Estimates for ideal, clean interfaces

1. V<sub>3</sub>B<sub>4</sub>(112)/ZrC(100) interface: ML-estimated r2SCAN+rVV10 W<sub>sep</sub> 3.45 J/m^2
2. TiSi<sub>2</sub>(001) (Cmcm)/Bi<sub>2</sub>O<sub>3</sub>(010) interface: ML-estimated r2SCAN+rVV10 (remark: this method failed a lab check: work of separation) W<sub>sep</sub> 0.89 J/m^2
3. CoPt(101)/Ta<sub>6</sub>S(001) interface: ML-estimated r2SCAN+rVV10 W<sub>sep</sub> 4.25 J/m^2
4. Nb<sub>5</sub>Si<sub>3</sub>(100)/NbAs(001) interface: ML-estimated r2SCAN+rVV10 W<sub>sep</sub> 4.54 J/m^2